Surrogate-model predictions

| formula | method | remark | work of separation [J/m²] |
|---|---|---|---|
| film of Au (111) (Fm-3m) on VTc (110) (Pm-3m) | ML-estimated r2SCAN+rVV10 | - | 3.5 |
| film of RbIO₃ (11-20) (R3m) on K₃AuO (110) (Pm-3m) | ML-estimated r2SCAN+rVV10 | - | 0.4 |
| 4H-structured SiC (10−10)–Ni (001) interface | ML-estimated r2SCAN+rVV10 | this method failed its lab check | 3.8 |
| film of Cu (100) (Fm-3m) on NaHF₂ (01-12) (R-3m) | ML-estimated r2SCAN+rVV10 | this method failed a lab check: work of separation | 0.4 |